interface between Mo3Ga and AlGaAs2(110) by ML-DFT (r2SCAN) -> interface energy E_int 1.55 J m-2